ML-r²SCAN gives the silver yttrium telluride AgY2Te4 [C2/m, No. 12] a predicted fundamental gap including spin–orbit effects of 0.00 eV.
ML-r²SCAN predicts that La2TiY9 [P4/mmm] has a reflectivity for light of wavelength 650 nm of 57.3 %.